Estimated by a model fitted to DFT

estimated r2SCAN+rVV10 predicts that a V3Ge(110)/SrTiO3(110) junction (remark: this method failed a lab check: work of separation) has an ideal work of separation (W_sep) of 2.57 J/m2.
estimated r2SCAN+rVV10 gives a Rh2P(100)/LaMg2(100) junction an ideal work of separation (W_sep) of 3.96 J/m2.
estimated r2SCAN+rVV10 gives a HfRu(100)/cubic C(110) junction (remark: this method failed a lab check: work of separation) an ideal work of separation (W_sep) of 5.43 J/m2.
estimated r2SCAN+rVV10 gives a Hf3Si2(111)/Cu3PSe4(110) junction (remark: this method failed a lab check: work of separation) an ideal work of separation (W_sep) of 2.7 J/m2.
estimated r2SCAN+rVV10 gives a KAlF4(001)/Sr3SiO(100) junction an ideal work of separation (W_sep) of 0.52 J/m2.
estimated r2SCAN+rVV10 gives a PdAs2(111)/Ta2GaC(0001) junction an ideal work of separation (W_sep) of 3.8 J/m2.
estimated r2SCAN+rVV10 gives a Li(100)/AlGaN2(010) [wurtzite (10-10)] junction (remark: this method failed a lab check: work of separation) an ideal work of separation (W_sep) of 1.85 J/m2.
estimated r2SCAN+rVV10 predicts that P4/mmm BaNb7O9(001) on F-43m ZnTe(110) (remark: this method failed a lab check: work of separation) has an ideal work of separation (W_sep) of 0.58 J/m2.
estimated r2SCAN+rVV10 predicts that Mo(110) on B-ended AlB2(0001) (aluminium diboride structure) (remark: this method has passed no lab check, and failed one on pairs that react) has a separation work of 5.01 J/m2.
estimated r2SCAN+rVV10 gives Pnma CaTiO3(010) on P4/nmm SrTiN2(001) an ideal work of separation (W_sep) of 2.91 J/m2.
estimated r2SCAN+rVV10 gives a ScSi(111)/TaB2(10-11) junction an ideal work of separation (W_sep) of 2.69 J/m2.
estimated r2SCAN+rVV10 gives a Ni(111)/Na(100) junction an ideal work of separation (W_sep) of 1.39 J/m2.
estimated r2SCAN+rVV10 predicts that a CoB(001)/Sc3InN(100) junction has an ideal work of separation (W_sep) of 3.87 J/m2.
estimated r2SCAN+rVV10 gives a Cu2CdSnS4(001)/Sb2S3(101) junction an ideal work of separation (W_sep) of 0.3 J/m2.
estimated r2SCAN+rVV10 predicts that a Mo2GaC(10-12)/NiSi(001) junction has an ideal work of separation (W_sep) of 3.02 J/m2.
estimated r2SCAN+rVV10 gives a Pt(100)/ZrS(001) junction an ideal work of separation (W_sep) of 2.51 J/m2.